Machine-learning estimates, not calculations

rock-salt MgO, V_O defect in the first coordination shell of one Cd atom in place of a host Mg atom by ML-HSE06 (remark: shallow levels aren't counted) -> transition level above valence band (+1/0) 3.07 eV
Hf0.5Zr0.5O2 in hafnia's polar orthorhombic form, with Hf and Zr in alternate (001) planes, complex of Al in place of one Hf atom and an In_Zr substitution by surrogate HSE06 (remark: shallow levels aren't counted) -> transition level above valence band (+1/0) 0.53 eV
silicon, Mg on Si's site next to interstitial H by ML-predicted HSE06 (remark: shallow levels aren't counted) -> +1/0 ionization level above the VBM 0.18 eV
wurtzite AlN (P63mc), substitutional C on the Al site in the first coordination shell of the Ge-on-Al substitution by ML-HSE06 (remark: shallow levels aren't counted) -> transition level above valence band (+1/0) 3.53 eV
c-In2O3, Ca on In's site next to N on O's site by ML-estimated HSE06 (remark: shallow levels aren't counted) -> +3/+2 thermodynamic level (from VBM) 1.23 eV
4H-SiC (P63mc), one Co atom in an interstitial position directly beside the Zr-on-C substitution by ML-HSE06 (remark: shallow levels aren't counted) -> transition level above valence band (0/-1) 3.02 eV
monoclinic Ga2O3, Hf on Ga's site next to interstitial Cl by ML-estimated HSE06 (remark: shallow levels aren't counted) -> thermodynamic charge transition level (+1/0) from the valence band 2.98 eV
wurtzite GaN (P63mc), 1NN complex of an extra Be atom between lattice sites with N at a site normally held by Ga by ML-predicted HSE06 (remark: shallow levels aren't counted) -> E(0/-1) − E_VBM 2.96 eV
monoclinic HfO2 (P21/c), Mg at a site normally held by Hf with Re substituting for Hf as its nearest neighbour by ML-estimated HSE06 (remark: shallow levels aren't counted) -> location of ε(+1/0) above the valence band edge 2.42 eV
bulk 2H-WS2, Al_W-Se_S complex by ML-HSE06 (remark: shallow levels aren't counted) -> thermodynamic charge transition level (-2/-3) from the valence band 1.02 eV
monoclinic ZrO2, C in place of one O atom next to S at an O site by surrogate HSE06 (remark: shallow levels aren't counted) -> +1/0 level relative to the VBM 2.99 eV
zinc-blende GaAs (F-43m), nearest-neighbor pair of a Li interstitial and substitutional Re on the Ga sublattice by estimated HSE06 (remark: shallow levels aren't counted) -> thermodynamic charge transition level (+1/0) from the valence band 0.92 eV